Estimated by a model fitted to DFT

| Crystal | Symmetry | System | Functional | Remark | Result |
|---|---|---|---|---|---|
| 4H-SiC | - | iodine-oxygen pair (I$_{\mathrm{Si}}$–O$_{\mathrm{Si}}$) | ML-estimated hybrid DFT (HSE06) | shallow levels aren't counted | transition level below conduction band (+3/+2) 2.14 eV |
| hafnon (HfSiO$_{4}$) | - | silicon-zirconium pair (Si$_{\mathrm{Hf}}$–Zr$_{\mathrm{Si}}$) | ML-hybrid DFT (HSE06) | shallow levels aren't counted | transition level below conduction band (-2/-4) 0.34 eV |
| monoclinic ZrO$_{2}$ | #14 | molybdenum-fluorine pair (Mo$_{\mathrm{Zr}}$–F$_{\mathrm{i}}$) | ML-hybrid DFT (HSE06) | shallow levels aren't counted | transition level below conduction band (0/-1) 1.68 eV |
| wurtzite ZnO | - | chromium-iron pair (Cr$_{\mathrm{i}}$–Fe$_{\mathrm{i}}$) | ML-estimated hybrid DFT (HSE06) | shallow levels aren't counted | transition level below conduction band (+3/+2) 1.77 eV |
| zinc-blende ZnSe | #216 | lutetium-vacancy pair (Lu$_{\mathrm{Zn}}$–V$_{\mathrm{Se}}$) | ML-estimated hybrid DFT (HSE06) | shallow levels aren't counted | transition level below conduction band (+3/+1) 1.6 eV |
| bixbyite In$_{2}$O$_{3}$ | - | complex formed by the iron interstitial and the vanadium interstitial | estimated hybrid DFT (HSE06) | shallow levels aren't counted | transition level below conduction band (+2/+1) 0.35 eV |
| alpha-SnO | #129 | arsenic-copper pair (As$_{\mathrm{O}}$–Cu$_{\mathrm{Sn}}$) | estimated hybrid DFT (HSE06) | shallow levels aren't counted | transition level below conduction band (+1/0) 0.48 eV |
| baddeleyite-type HfO$_{2}$ | - | calcium-calcium pair (Ca$_{\mathrm{Hf}}$–Ca$_{\mathrm{Hf}}$) | ML-hybrid DFT (HSE06) | shallow levels aren't counted | transition level below conduction band (+1/0) 5.35 eV |
| rutile TiO2 | P42/mnm | interstitial Cr next to interstitial Li | surrogate hybrid DFT (HSE06) | shallow levels aren't counted | transition level below conduction band (+4/+3) 1.83 eV |
| ZnTe | #216 | sulfur-tin pair (S$_{\mathrm{Te}}$–Sn$_{\mathrm{Zn}}$) | ML-predicted hybrid DFT (HSE06) | shallow levels aren't counted | transition level below conduction band (+2/0) 1.44 eV |
| cuprite Cu$_{2}$O | - | carbon-phosphorus pair (C$_{\mathrm{Cu}}$–P$_{\mathrm{Cu}}$) | surrogate hybrid DFT (HSE06) | shallow levels aren't counted | transition level below conduction band (+2/+1) 1.48 eV |
| α-quartz GeO$_{2}$ | #152 | beryllium-nickel pair (Be$_{\mathrm{i}}$–Ni$_{\mathrm{i}}$) | ML-estimated hybrid DFT (HSE06) | shallow levels aren't counted | transition level below conduction band (+2/0) 1.14 eV |
| zinc-blende GaAs | F-43m | Ca on Ga's site next to interstitial Cr | ML-predicted hybrid DFT (HSE06) | shallow levels aren't counted | transition level below conduction band (0/-1) 0 eV |
| rutile SnO$_{2}$ | #136 | beryllium-gallium pair (Be$_{\mathrm{Sn}}$–Ga$_{\mathrm{O}}$) | ML-estimated hybrid DFT (HSE06) | shallow levels aren't counted | transition level below conduction band (+4/+3) 2.33 eV |
| zinc-blende GaP | #216 | bromine-tin pair (Br$_{\mathrm{P}}$–Sn$_{\mathrm{Ga}}$) | ML-hybrid DFT (HSE06) | shallow levels aren't counted | transition level below conduction band (0/-1) 0.05 eV |
| beta-Ga2O3 | C2/m | Ta on Ga's site next to interstitial H | ML-estimated hybrid DFT (HSE06) | shallow levels aren't counted | transition level below conduction band (+2/+1) 0.84 eV |
| 2H-WSe$_{2}$ | #194 | tantalum-titanium pair (Ta$_{\mathrm{W}}$–Ti$_{\mathrm{W}}$) | ML-estimated hybrid DFT (HSE06) | shallow levels aren't counted | transition level below conduction band (-2/-3) 0.28 eV |
| cubic Sc$_{2}$O$_{3}$ | - | carbon-zirconium pair (C$_{\mathrm{Sc}}$–Zr$_{\mathrm{Sc}}$) | ML-hybrid DFT (HSE06) | shallow levels aren't counted | transition level below conduction band (0/-2) 1.17 eV |
| tetragonal SrTiO3 | I4/mcm | C on O's site next to Re on Sr's site | surrogate hybrid DFT (HSE06) | shallow levels aren't counted | transition level below conduction band (+2/+1) 0.67 eV |
| zinc-blende CdTe | F-43m | P on Te's site next to interstitial Ni | ML-predicted hybrid DFT (HSE06) | shallow levels aren't counted | transition level below conduction band (0/-1) 0.66 eV |
| zinc-blende SiGe | #216 | tantalum-cobalt pair (Ta$_{\mathrm{Si}}$–Co$_{\mathrm{i}}$), an ordered alloy | ML-hybrid DFT (HSE06) | shallow levels aren't counted | transition level below conduction band (+2/+1) 0.79 eV |
| alpha-quartz SiO$_{2}$ | #154 | cadmium-germanium pair (Cd$_{\mathrm{Si}}$–Ge$_{\mathrm{Si}}$) | surrogate hybrid DFT (HSE06) | shallow levels aren't counted | transition level below conduction band (+1/0) 7.19 eV |
| α-GaN | - | chlorine-nickel pair (Cl$_{\mathrm{N}}$–Ni$_{\mathrm{i}}$) | surrogate hybrid DFT (HSE06) | shallow levels aren't counted | transition level below conduction band (+4/+3) 3.13 eV |
| HfZrO$_{4}$ | #7 | selenium-tantalum pair (Se$_{\mathrm{O}}$–Ta$_{\mathrm{Hf}}$), an ordered alloy | ML-estimated hybrid DFT (HSE06) | shallow levels aren't counted | transition level below conduction band (+1/0) 1.05 eV |